Machine-learning estimates, not calculations

estimated r2SCAN+rVV10 gives orthorhombic Ag2SO4 (011) deposited on sulvanite-type Cu3TaTe4 (110) a work of separation of 0.75 J/m².
estimated r2SCAN+rVV10 predicts that Fm-3m Al(100) on P4/mmm SrNb4O6(001) has a work of separation of 1.04 J/m².
estimated r2SCAN+rVV10 predicts that WC-type MoP (0001) deposited on perovskite YScO3 (110) (remark: this method failed a lab check: work of separation) has a work of separation of 1.84 J/m².
estimated r2SCAN+rVV10 predicts that Cmcm CaTi2O4(001) on Pm-3n V3Sb(100) has a work of separation of 2.33 J/m².
estimated r2SCAN+rVV10 predicts that bcc Ta (100) deposited on tetragonal AgAlSe2 (101) (remark: this method failed a lab check: work of separation) has a work of separation of 2.59 J/m².
estimated r2SCAN+rVV10 gives hexagonal Ti (0001) deposited on orthorhombic BaH2 (100) (remark: this method failed a lab check: work of separation) a work of separation of 1.87 J/m².
estimated r2SCAN+rVV10 predicts that orthorhombic NiSi (001) deposited on tetragonal RbAlF4 (001) (remark: this method failed a lab check: work of separation) has a work of separation of 0.22 J/m².
estimated r2SCAN+rVV10 gives hexagonal LiPd (10-10) deposited on rhombohedral RbHoSe2 (10-14) (remark: this method failed a lab check: work of separation) a work of separation of 1.2 J/m².